Estimates, from a fitted model

Each compound, then its ML-estimated ε_0
Be$_3$FeNb$_2$O$_{12}$Sr$_3$, 18.2
LaInS3, 22.1
Gd0.12Bi0.88FeO3, 41.8
CsO$_6$SSb, 8.1
Sr$_2$PtO$_3$ (strontium platinum oxide), 11.8
AlGeO$_6$Ta, 17.4
europium orthotantalate (EuTaO4), 18.4
C$_4$GaNO$_9$, 4.07
LaCuS0.45Se0.55O, 18.3
La$_2$Mg$_{0.8}$Ca$_{0.2}$SnO$_6$, 20.9
Al$_2$CsDy$_2$O$_{10}$Re, 12.3
HfTaEuO6, 24.9
LaMgGaO$_4$ (lanthanum magnesium gallium oxide), 18.5
CdLi$_2$O$_8$S$_2$, 7.3
CrKO$_7$P$_2$, 6.7
O$_4$SbY, 13.3
Pr2CdTe4, 15.9
H5C3SBrN2O, 4.20
CoSe$_7$Si$_2$Sr$_2$, 10.4
BeHInSe$_5$Si, 9.0
H$_3$Li$_{0.6}$Cs$_{0.4}$IrO$_4$, 8.0
BrInO$_4$Sb$_2$, 21.1
AlO$_9$V$_3$ (C2/c), 9.3
Ba2Ce0.018Gd0.1Y0.9NbO6.036, 42.3
K$_2$CaTiO$_4$ (potassium calcium titanium oxide), 10.6
YbZrTaO$_6$ (ytterbium zirconium tantalum oxide) (Pbcn), 22.6
lutetium bromide (LuBr$_3$), 6.7
Ag$_2$Se$_{0.99}$S$_{0.01}$, 19.8
Sr$_5$Nb$_3$TaO$_{15}$ (strontium niobium tantalum oxide), 39.7
Hg$_{2.5}$Ag$_{0.5}$Te$_3$SO$_{12}$, 17.9
EuZr$_2$PbO$_6$ (europium zirconium lead oxide), 49.6
Mg$_{0.07}$TiPb$_{0.93}$O$_3$ (magnesium titanium lead oxide), 100